Properties predicted by machine learning for materials that may not exist (not simulated directly):

Fe6Te12As2O35 in Pc was studied in ML-PBEsol+U, where its electronic dielectric constant equals 5.44.
Within ML-r2SCAN+rVV10, F-43m AlP(100) on C2/c LaNbO4(010) (remark: this method failed a lab check) is found to have a work of interfacial separation of 1.37 J/m².
the CaLa2CoSn (112) surface in P4/mmm was studied in ML-r2SCAN, where its E_surf equals 0.77 J/m².
Sr3Ag4Se2 in C2/m was studied in ML-r2SCAN, where its heat of formation equals -0.94 eV atom⁻¹.
Within ML-r2SCAN, the Cu3Au2 (110) surface in P4/m is found to have an E_surf of 1.31 J/m².
Within ML-r2SCAN, the Cs2KYI6 (10-14) surface in R-3m is found to have an E_surf of 0.11 J/m².
The (100) surface of Mn4Zn22Ge21N31 in P21 was studied in ML-r2SCAN, where its E_surf equals 1.19 J/m².
Within ML-r2SCAN, the C20H24N2 (100) surface in P-1 is found to have a VBM depth below vacuum of 4.75 eV.
Ca3Gd3TaSi2O14 in P21/c was studied in ML-HSE06, where its low-frequency dielectric constant equals 19.1.
Ba3AlN3 in R-3 was studied in ML-r2SCAN, quasi-harmonic to first order, where its average linear CTE at 300 K (r2SCAN) equals 13.0 10⁻⁶/K.
Within ML-HSE06 with spin–orbit coupling, the InAlSb (In content 6.25%)/AlSb interface, coherently strained to (001)-oriented InP (remark: this method failed a lab check) is found to have a barrier height for electrons going from In0.0625Al0.9375Sb to AlSb of 0.00 eV.
a tetragonal BaTiO3(110)/layered hexagonal MgMoN2(0001) junction was studied in ML-r2SCAN+rVV10 with HSE06 band edges, where its barrier height for holes going from BaTiO3 to MgMoN2 equals -3.68 eV.